Output of a DFT surrogate for possibly hypothetical materials.

Compound, Functional, Remark, Volumetric mass density [g/cm3]
"a-Si–Li–Ta–O (21.7 at.% Si, 10.1 at.% Li, 5.6 at.% Ta and 62.5 at.% O)", ML-r2SCAN+rVV10, a learned potential made the glass, 3.33